Output of a DFT surrogate for real and hypothetical materials (not simulated directly).

- monoclinic Cs$_5$SbO$_5$ [C2/m]: ML-r2SCAN+SOC energy separation of the spin-split conduction bands 0.0 meV
- orthorhombic LaBe$_3$H$_9$ [C222$_1$]: ML-r2SCAN+SOC energy separation of the spin-split conduction bands 1.0 meV